| crystal | symmetry | functional | remark | highest-frequency Γ mode without LO–TO splitting [cm^-1] |
|---|---|---|---|---|
| ordered In0.5Al0.5GdO3 | C2/c, monoclinic | ML-r2SCAN meta-GGA | without LO-TO splitting | 706 |
| NiLa2O5 | Pc, monoclinic | ML-r2SCAN+U | without LO-TO splitting | 675 |